# Output of a DFT surrogate for known or invented materials

CsY2KTeSe3 (Cmcm), neutral Te vacancy, Te-rich by ML-r2SCAN+rVV10 → energy of formation 4.42 eV
Nb$_3$SbTe$_3$ (P6$_3$/m, hexagonal), neutral Te vacancy, Te-rich growth conditions by ML-r²SCAN → energy of formation 3.30 eV